{"compound": "TaNi3 on Si (110), with segregated Sb", "method": "ML-r2SCAN", "interfacial energy σ [J/m^2]": 0.50}